a-Al0.74Ti0.19Si0.07O1.63 / an ML model of a learned potential / density: 3.1 g/cm³
tetragonal ordered MgScAgTe0.5Se2.5 [No. 88] / ML-r2SCAN and r2SCAN+rVV10 / electronic permittivity: 8.0
In0.3125Ga0.6875As0.75Sb0.25/In0.1875Al0.8125Sb on In0.5625Ga0.4375As(001) / ML-HSE06+SOC (remark: this method failed a lab check) / hole barrier from the first layer into the second: -0.3 eV
RbLaHgSe3 [Cmcm] / ML-DFT (r2SCAN) / shear modulus: 12 GPa
P-3m1 Ge2Sb2Te5(0001) on I-42d CuBS2(101) / ML-r2SCAN+rVV10 with HSE06 band edges / valence offset (film less substrate): 0.6 eV
(11-2) monoclinic Ca2YNbO6 surface [No. 14] / ML-DFT (r2SCAN) / surface energy: 1.2 J/m²
Fe5GeBi2 [I4/mcm], Bi and Ge on each other's sites, charge: 0 / ML-DFT (r2SCAN) / energy to exchange two nearby atoms: 1.2 eV
amorphous silicon aluminum zirconium oxynitride (Al/(Si+Al+Zr) = 0.35, Zr/(Si+Al+Zr) = 0.09, N/(N+O) = 0.32) / ML-r2SCAN+rVV10 (remark: a learned potential made the glass) / Young's modulus: 144 GPa